Machine-learning estimates, not calculations

At the ML-estimated HSE06 hybrid DFT level, Na on Hf's site next to a vacancy of Hf in HfO2 [Pca21] (remark: shallow levels aren't counted) shows an E(7-/5-) - E_VBM of 2.64 eV.

At the ML-estimated HSE06 hybrid DFT level, the (C_O + Feᵢ) complex in alpha-Al₂O₃ [R3̄c, no. 167] (remark: shallow levels aren't counted) shows an E(4+/5+) - E_VBM of 0.88 eV.

At the estimated HSE06 hybrid DFT level, F on Si's site next to Sn on Si's site in diamond cubic Si [Fd-3m] (remark: shallow levels aren't counted) shows an E(0/+) - E_VBM of 0.73 eV.